Estimates for ideal, clean interfaces

ML-estimated r2SCAN+rVV10 predicts that Ni2Si(100) deposited on hexagonal CdS(11-20) (remark: this method failed a lab check: work of separation) has a work of separation of 1.7 J/m^2. ML-estimated r2SCAN+rVV10 predicts that cubic CsPbBr3(110) deposited on monoclinic Al2O3(100) has a work of separation of 0.3 J/m^2. ML-estimated r2SCAN+rVV10 predicts that Pa(110) deposited on RbO(001) (remark: this method failed a lab check: work of separation) has a work of separation of 1 J/m^2. ML-estimated r2SCAN+rVV10 predicts that P-6m2 LiPd(10-10) on I4/mcm Ta2Si(101) has a work of separation of 3.8 J/m^2. ML-estimated r2SCAN+rVV10 predicts that C2/m Nb6C5(110) on Fm-3m Au(110) has a work of separation of 3.1 J/m^2. ML-estimated r2SCAN+rVV10 predicts that Fm-3m La(111) on Fm-3m TaN(100) has a work of separation of 2.5 J/m^2. ML-estimated r2SCAN+rVV10 predicts that CaS(100) deposited on MgBe2N2(10-11) has a work of separation of 0.5 J/m^2. ML-estimated r2SCAN+rVV10 gives Ba2SnO4(001) deposited on K2Te(111) a work of separation of 0.3 J/m^2. ML-estimated r2SCAN+rVV10 gives KI(100) deposited on trigonal GeO2(10-11) a work of separation of 0.4 J/m^2. ML-estimated r2SCAN+rVV10 predicts that Pd(110) deposited on KSmS2(0001) (remark: this method failed a lab check: work of separation) has a work of separation of 0.5 J/m^2. ML-estimated r2SCAN+rVV10 gives Au2O3(110) deposited on CdGeAs2(110) a work of separation of 2.9 J/m^2. ML-estimated r2SCAN+rVV10 predicts that Cd(10-11) deposited on CuGaO2(01-12) (remark: this method failed a lab check: work of separation) has a work of separation of 0.8 J/m^2.